Machine-learning estimates, not calculations

3C-SiC, manganese interstitial beside phosphorus substituting for silicon by surrogate HSE06 -> stabilization energy of the pair in P_Si(+1) + Mn_i(0) + e⁻ → P_Si–Mn_i(0) 0.35 eV
ceria (CeO2), first-neighbour pair formed by Cl at a site normally held by O and substitutional Te on the O site by estimated HSE06 -> pair binding energy (Cl_O(+1) + Te_O(+6) → Cl_O–Te_O(+7)) -0.09 eV
wurtzite ZnO (space group P63mc), nearest-neighbour configuration of substitutional Ga on the Zn site and a single Zn interstitial by ML-HSE06 -> binding energy (positive if they attract) (Ga_Zn(+1) + Zn_i(+2) → Ga_Zn–Zn_i(+3)) -1.06 eV
wurtzite AlN, Sb_Al substitutional defect with a vacancy left by a missing N atom as its nearest neighbour by ML-estimated HSE06 -> binding energy (positive if they attract) (Fermi level at the valence band's top) -1.79 eV